formula  symmetry  functional  remark  result
BaZr7Cu10Rh14  Pbcm  ML-r2SCAN meta-GGA  -  formation energy -0.54 eV atom⁻¹
δ-Ni2Si (100)/half-Heusler ZrCoBi (110)  -  ML-r2SCAN+rVV10 with HSE06 band edges  this method failed a lab check  electron barrier height 0.56 eV
NaScCuSbS6  R-3m, #166  ML-HSE06 hybrid DFT  -  estimated Eg 0.97 eV
Na2Ca2HfSe5  C2/m, #12  ML-r2SCAN meta-GGA  -  G 28.3 GPa